Surrogate-model predictions

## monoclinic HfO$_2$, manganese interstitial complexed with a substitutional manganese impurity at the hafnium site
ML-HSE06 results
remark: shallow levels aren't counted
transition level ε(2+/3+) measured from the VBM: 1.13 eV